Machine-learning estimates for known or invented materials

According to ML-r2SCAN+rVV10, Zn₂HgCdSe₄ (I4̄2m, #121) (remark: without LO-TO splitting) has an ω_max(Γ) of 215 cm^-1.
At the ML-r2SCAN+rVV10 level, RbI (Fm3̄m, #225) (remark: without LO-TO splitting) shows an ω_max(Γ) of 105 cm^-1.
According to ML-r2SCAN, TiSrTeO₆ (P3̄1c, #163) (remark: without LO-TO splitting) has an ω_max(Γ) of 715 cm^-1.
According to ML-r2SCANh, Hf₂AgLaO₆ (P2₁3, #198) (remark: without LO-TO splitting) has an ω_max(Γ) of 767 cm^-1.
According to ML-r2SCAN, Cs₂PtSe₂O₈ (P1̄, #2) (remark: without LO-TO splitting) has an ω_max(Γ) of 925 cm^-1.
According to ML-r2SCANh, Sn₂Ga₂In₂CdZnN₈ (Pc, #7) (remark: without LO-TO splitting) has an ω_max(Γ) of 694 cm^-1.
At the ML-r2SCAN level, Mo₃In₄CrO₁₆F₄ (Amm2, #38) (remark: without LO-TO splitting) shows an ω_max(Γ) of 1069 cm^-1.
According to ML-PBEsol+U, La₂O₃ (P3̄m1, #164) (remark: without LO-TO splitting) has an ω_max(Γ) of 429 cm^-1.
At the ML-r2SCAN level, Ti₃Al₂MgS₁₀ (C2/m, #12) (remark: without LO-TO splitting) shows an ω_max(Γ) of 444 cm^-1.
According to ML-r2SCAN, WMgCaBaO₆ (F4̄3m, #216) (remark: without LO-TO splitting) has an ω_max(Γ) of 857 cm^-1.
According to ML-r2SCAN+rVV10, RhP₂ (P3̄m1, #164) (remark: without LO-TO splitting) has an ω_max(Γ) of 452 cm^-1.
At the ML-r2SCAN+rVV10 level, Zn₈SbAs₇ (F4̄3m, #216) (remark: without LO-TO splitting) shows an ω_max(Γ) of 236 cm^-1.
At the ML-r2SCAN+rVV10 level, TeClF₃ (P4₁, #76) (remark: without LO-TO splitting) shows an ω_max(Γ) of 615 cm^-1.
According to ML-r2SCAN+U, Fe₂K₂Rb₄O₅ (C2/m, #12) (remark: without LO-TO splitting) has an ω_max(Γ) of 662 cm^-1.
At the ML-r2SCAN level, Ni₃BaP₂O₄F₁₀ (P1̄, #2) (remark: without LO-TO splitting) shows an ω_max(Γ) of 1119 cm^-1.
At the ML-r2SCAN+rVV10 level, NaPS₂ (Cc, #9) (remark: without LO-TO splitting) shows an ω_max(Γ) of 547 cm^-1.
At the ML-r2SCAN level, Y2Pt3GeSi4 (P-4m2) (remark: without LO-TO splitting) shows an ω_max(Γ) of 397 cm^-1.
At the ML-r2SCAN level, NiS (Fm3̄m, #225) (remark: without LO-TO splitting) shows an ω_max(Γ) of 279 cm^-1.
According to ML-r2SCAN+U, HfFeNiAgO₅ (Pmn2₁, #31) (remark: without LO-TO splitting) has an ω_max(Γ) of 706 cm^-1.
According to ML-r2SCAN+U, Cs4TiO4 (P-421c) (remark: without LO-TO splitting) has an ω_max(Γ) of 735 cm^-1.
According to ML-r2SCAN+U, NiMnMgO₃F (P4/nmm, #129) (remark: without LO-TO splitting) has an ω_max(Γ) of 664 cm^-1.
At the ML-r2SCAN level, AlPd₃ (Pnma, #62) (remark: without LO-TO splitting) shows an ω_max(Γ) of 323 cm^-1.
At the ML-r2SCAN level, Sr3SmCoSe6 (R-3c) (remark: without LO-TO splitting) shows an ω_max(Γ) of 223 cm^-1.
At the ML-r2SCAN+rVV10 level, CdCaS₂ (Pmc2₁, #26) (remark: without LO-TO splitting) shows an ω_max(Γ) of 325 cm^-1.
At the ML-r2SCAN level, Zn₂CuCa₂As₃ (P6₃/mmc, #194) (remark: without LO-TO splitting) shows an ω_max(Γ) of 248 cm^-1.
According to ML-r2SCAN, As₃S (P4₂/nbc, #133) (remark: without LO-TO splitting) has an ω_max(Γ) of 312 cm^-1.
At the ML-r2SCAN level, ThBiNSe₂ (P4/nmm, #129) (remark: without LO-TO splitting) shows an ω_max(Γ) of 580 cm^-1.
At the ML-r2SCAN+U level, CoCrSbO₆ (P4₂nm, #102) (remark: without LO-TO splitting) shows an ω_max(Γ) of 789 cm^-1.
At the ML-r2SCAN+rVV10 level, Hg4Se3S (R3m) (remark: without LO-TO splitting) shows an ω_max(Γ) of 252 cm^-1.
According to ML-r2SCAN, Mo₂YCsO₈ (P2/c, #13) (remark: without LO-TO splitting) has an ω_max(Γ) of 956 cm^-1.
At the ML-r2SCAN+rVV10 level, As₂Se₂S (R3̄m, #166) (remark: without LO-TO splitting) shows an ω_max(Γ) of 280 cm^-1.
According to ML-r2SCAN+rVV10, Mg₂CuCSe₄ (I4̄2m, #121) (remark: without LO-TO splitting) has an ω_max(Γ) of 685 cm^-1.